ML estimates for possibly hypothetical materials (not simulated directly)

With ML-r2SCAN, we obtain for Co7Pt (#187) a heat of formation of -0.01 eV/atom.